These calculated values have been blurred a little, so none is exact

At the approximate HSE level, a pair made of N replacing O and Sr replacing Hf (NO–SrHf) in monoclinic HfO2 in P21/c (remark: the host may rearrange around N_O(+3); the host may rearrange around Sr_Hf(0)) shows a binding energy (positive if they attract) (N_O(+3) + Sr_Hf(0) → N_O–Sr_Hf(+3)) of 2.59 eV.

At the approximate HSE level, a pair made of P replacing Si and a Si vacancy defect (PSi–VSi) in 3C-SiC (remark: P_Si–v_Si can rearrange into a lower defect; v_Si can rearrange into a lower defect) shows a binding energy (positive if they attract) (P_Si(+1) + v_Si(-1) + e⁻ → P_Si–v_Si(-1)) of 0.94 eV.

At the approximate HSE level, an O interstitial (O_i) in bixbyite In2O3 in Ia-3 shows a transition level above valence band (+1/0) of 1.13 eV.

According to approximate r²SCAN, Cr migration by the interstitial mechanism in GeO2 in P3121 (α-quartz, charge +2, unpaired electrons: 4) has a migration barrier (along [0 0 1]) of 0.14 eV.

According to approximate r²SCAN, diffusion of In-site Sc via In vacancies in InP (triply negative) has a migration barrier (in all three dimensions) of 1.36 eV.

According to approximate HSE, C on N's site next to In on Ga's site in wurtzite GaN in P63mc has a binding energy (positive if they attract) (Fermi level at the conduction band's bottom) of 0.02 eV.

At the approximate HSE level, a Si-on-Hf antisite defect (SiHf) in zircon-type HfSiO4 shows a transition level above valence band (0/-1) of 4.76 eV.

At the approximate HSE level, a pair made of Zn at a substitutional site and a Cr interstitial defect (Zn_Si–Cr_i) in Si shows a transition level above valence band (0/-1) of 0.57 eV.

According to approximate HSE, Cl replacing O (ClO) in monoclinic ZrO2 in P21/c has a transition level below conduction band (+1/0) of 0.08 eV.

According to approximate HSE, a pair made of an O interstitial and an O interstitial (O_i–O_i) in hexagonal La2O3 has a transition level above valence band (-2/-4) of 1.99 eV.

According to approximate HSE, a pair made of an O-on-N antisite defect and an O-on-N antisite defect (ON–ON) in Si2N2O in Cmc21 (remark: the host may rearrange around O_N–O_N(0)) has a transition level above valence band (+2/0) of 3.19 eV.

According to approximate r²SCAN, migration of the Ag interstitial in corundum Al2O3 in R-3c (doubly positive, unpaired electrons: 1) has a migration barrier (in all three dimensions) of 1.81 eV.

At the approximate HSE level, a pair made of Al replacing Sn and N replacing O (AlSn–NO) in rutile SnO2 in P42/mnm (remark: N_O(+4) may not be converged; the host may rearrange around N_O(+4)) shows a binding energy (positive if they attract) (Al_Sn(0) + N_O(+4) → Al_Sn–N_O(+4)) of 4.51 eV.

According to approximate r²SCAN, migration of the In interstitial in zircon-type ZrSiO4 in I41/amd (triply positive) has a migration barrier (along [0 0 1]) of 0.94 eV.

At the approximate HSE level, a pair made of F replacing O and W replacing Hf (FO–WHf) in ordered Hf0.5Zr0.5O2 in Pc (ordered alloy) shows a binding energy (positive if they attract) (between neutral defects) of 0.66 eV.

According to approximate r²SCAN, migration of the N interstitial in GaAs (net charge 0, unpaired electrons: 1) has a migration barrier (in all three dimensions) of 1.45 eV.

At the approximate HSE level, Be on Ga's site next to Ti on Ga's site in beta-Ga2O3 in C2/m shows a binding energy (positive if they attract) (between neutral defects) of 3.11 eV.

According to approximate HSE, a pair made of C replacing O and P replacing Si (CO–PSi) in α-quartz SiO2 in P3221 has a binding energy (positive if they attract) (C_O(-1) + P_Si(+1) → C_O–P_Si(0)) of 2.57 eV.

At the approximate HSE level, a pair made of Ag replacing Zn and an O vacancy defect (AgZn–VO) in ZnO shows a binding energy (positive if they attract) (Ag_Zn(-1) + v_O(0) → Ag_Zn–v_O(-1)) of 1.87 eV.

At the approximate r²SCAN level, migration of the H interstitial in TiN shows a migration barrier (in all three dimensions) of 0.33 eV.

At the approximate HSE level, a pair made of C replacing N and Zn replacing Al (CN–ZnAl) in AlN (remark: C_N–Zn_Al(+4) can rearrange into a lower defect; C_N–Zn_Al(+4) may not be converged; C_N(+4) may not be converged) shows a binding energy (positive if they attract) (C_N(+4) + Zn_Al(0) → C_N–Zn_Al(+4)) of 3.95 eV.

According to approximate HSE, migration of the Br interstitial in bulk 2H-WS2 in P63/mmc (singly negative) (remark: r2SCAN's barrier changed by -0.40 eV from the smaller supercell to the larger, so it may not be converged in the cell's size) has a migration barrier (within the (0 0 1) plane) of 1.29 eV.

At the approximate HSE level, a pair made of Al replacing B and Si replacing B (AlB–SiB) in h-BN in P63/mmc shows a binding energy (positive if they attract) (Al_B(0) + Si_B(0) → Al_B–Si_B(0)) of 0.47 eV.

At the approximate HSE level, a pair made of Cl replacing S and Ti replacing Mo (ClS–TiMo) in molybdenite (MoS2) in P63/mmc shows a binding energy (positive if they attract) (Cl_S(+1) + Ti_Mo(-1) → Cl_S–Ti_Mo(0)) of 0.93 eV.